Surrogate-model predictions

ML-predicted r²SCAN+rVV10 run on orthorhombic Pb2OClF(010)/cubic ScF3(100) stack finished: work of separation = 1 J/m²
ML-predicted r²SCAN+rVV10 run on hexagonal Nb2AlC(0001)/cubic ZrB12(100) stack finished: work of separation = 4.9 J/m²
ML-predicted r²SCAN+rVV10 run on cubic YMg(100)/rhombohedral Sb2Te3(0001) stack (remark: this method failed a lab check: work of separation) finished: work of separation = 2.6 J/m²
ML-predicted r²SCAN+rVV10 run on cubic CoGa(110)/cubic ScRh3(111) stack finished: work of separation = 3.6 J/m²
ML-predicted r²SCAN+rVV10 run on Cu(001) on YSi(010) (CrB structure) (remark: this method has passed no lab check, and failed one on pairs that react) finished: work of separation = 2.2 J/m²
ML-predicted r²SCAN+rVV10 run on cubic CoSi2(110)/rhombohedral LaCuO3(01-12) stack finished: work of separation = 4.6 J/m²
ML-predicted r²SCAN+rVV10 run on cubic Cr(111)/hexagonal LaSeF(10-12) stack (remark: this method failed a lab check: work of separation) finished: work of separation = 1.4 J/m²
ML-predicted r²SCAN+rVV10 run on cubic Cu(111)/cubic NdB6(111) stack finished: work of separation = 2.2 J/m²
ML-predicted r²SCAN+rVV10 run on trigonal V6C5(0001)/orthorhombic P(010) stack (remark: this method failed a lab check: work of separation) finished: work of separation = 1.9 J/m²
ML-predicted r²SCAN+rVV10 run on hexagonal ThNi2(0001)/trigonal Nd2O2Se(0001) stack (remark: this method failed a lab check: work of separation) finished: work of separation = 2 J/m²
ML-predicted r²SCAN+rVV10 run on tetragonal MoO2(100)/cubic CsPbF3(110) stack (remark: this method failed a lab check: work of separation) finished: work of separation = 0.9 J/m²
ML-predicted r²SCAN+rVV10 run on tetragonal Ca4Bi2O(001)/orthorhombic Si2CN4(100) stack finished: work of separation = 1 J/m²
ML-predicted r²SCAN+rVV10 run on cubic TbZn(100)/cubic Cu3Au(100) stack finished: work of separation = 3.2 J/m²
ML-predicted r²SCAN+rVV10 run on Mo(110) coating on NaF(110) (rock salt type) (remark: this method failed a lab check: a work of adhesion's change between two substrates) finished: work of separation = 0.6 J/m²
ML-predicted r²SCAN+rVV10 run on cubic YAg(111)/tetragonal TaMoN(001) stack finished: work of separation = 1.7 J/m²
ML-predicted r²SCAN+rVV10 run on P4/mmm TiAl(001) on Fm-3m ZrC(100) finished: work of separation = 3.4 J/m²
ML-predicted r²SCAN+rVV10 run on I4/mcm Hf2Si(101) on Fm-3m Rb2O(111) (remark: this method failed a lab check: work of separation) finished: work of separation = 1.5 J/m²
ML-predicted r²SCAN+rVV10 run on orthorhombic Ga(001)/cubic LaZn(110) stack finished: work of separation = 2.2 J/m²
ML-predicted r²SCAN+rVV10 run on orthorhombic Co2Si(100)/rhombohedral SrZrN2(10-14) stack (remark: this method failed a lab check: work of separation) finished: work of separation = 3.1 J/m²
ML-predicted r²SCAN+rVV10 run on Mo(110) coating on CdF2(111) (fluorite type) (remark: this method failed a lab check: a work of adhesion's change between two substrates) finished: work of separation = 1.4 J/m²
ML-predicted r²SCAN+rVV10 run on Re(0001) coating on TaN(001) (rock salt structure) (remark: this method has passed no lab check, and failed one on pairs that react) finished: work of separation = 3.8 J/m²
ML-predicted r²SCAN+rVV10 run on P63/mmc Nd(0001) on P42/mnm MgF2(101) (remark: this method failed a lab check: work of separation) finished: work of separation = 0.6 J/m²
ML-predicted r²SCAN+rVV10 run on hexagonal WC(10-10)/cubic AlAs(100) stack (remark: this method failed a lab check: work of separation) finished: work of separation = 2.3 J/m²
ML-predicted r²SCAN+rVV10 run on Pnma Ir3Si4(100) on Pnma Sb2S3(100) (remark: this method failed a lab check: work of separation) finished: work of separation = 1.3 J/m²
ML-predicted r²SCAN+rVV10 run on I4/mmm Sr3Ti2O7(001) on P4/nmm CaHBr(001) finished: work of separation = 0.4 J/m²
ML-predicted r²SCAN+rVV10 run on Pnma BaI2(001) on P63mc AlN(0001)B finished: work of separation = 0.8 J/m²
ML-predicted r²SCAN+rVV10 run on Fm-3m Al(110) on Fm-3m Rh(111) finished: work of separation = 4.6 J/m²
ML-predicted r²SCAN+rVV10 run on Na(110) on Zr-ended ZrB2(0001) (aluminium diboride structure) (remark: this method has passed no lab check, and failed one on pairs that react) finished: work of separation = 1.3 J/m²
ML-predicted r²SCAN+rVV10 run on Pnma Co2Si(100) on C2/m As2Te3(201) (remark: this method failed a lab check: work of separation) finished: work of separation = 2.7 J/m²
ML-predicted r²SCAN+rVV10 run on cubic InAs(110)/orthorhombic SrZnO2(001) stack finished: work of separation = 1.3 J/m²
ML-predicted r²SCAN+rVV10 run on Pmmn RuB2(110) on Pm-3m TaIr3(110) finished: work of separation = 5.2 J/m²
ML-predicted r²SCAN+rVV10 run on cubic YZn(110)/cubic MnSe(100) stack (remark: this method failed a lab check: work of separation) finished: work of separation = 1.6 J/m²